ML-r²SCAN predicts that La4Ni7Ge6 in Im-3m has a density of states at the Fermi energy of 0.72 per eV per atom.
ML-r²SCAN gives EuCd2P2 in P-3m1 a density of states at the Fermi energy of 0.0502 per eV per atom.
ML-r²SCAN gives Mg10Mn3Bi4Pd27 in Cmcm a density of states at the Fermi energy of 0.308 per eV per atom.
ML-r²SCAN predicts that CoPdAu6 in Fm-3m has a density of states at the Fermi energy of 0.356 per eV per atom.
ML-r²SCAN predicts that LiCu2Ge in R-3m has a density of states at the Fermi energy of 0.235 per eV per atom.
ML-r²SCAN predicts that TlNiAsO in P4/nmm has a density of states at the Fermi energy of 0.383 per eV per atom.
ML-r²SCAN predicts that Ba3SnSb2Rh2 in P4/mmm has a density of states at the Fermi energy of 0.493 per eV per atom.
ML-r²SCAN gives CaSi3 in Pmmn a density of states at the Fermi energy of 0.262 per eV per atom.
ML-r²SCAN predicts that MoPd6Cu in P4/mmm has a density of states at the Fermi energy of 0.536 per eV per atom.
ML-r²SCAN predicts that Ca2Pt4Zn5 in Fmmm has a density of states at the Fermi energy of 0.264 per eV per atom.
ML-r²SCAN predicts that Mg4NbNi15 in Pmm2 has a density of states at the Fermi energy of 0.684 per eV per atom.
ML-r²SCAN+rVV10 gives AuTi4Te7 in P-3m1 a density of states at the Fermi energy of 0.481 per eV per atom.